Surrogate-model predictions

Q: What does estimated HSE06 give for the O_Hf-V_O complex in HfO2 (Pca21) (remark: shallow levels aren't counted)?
A: The position of the -2/-3 level above the VBM is 4.48 eV.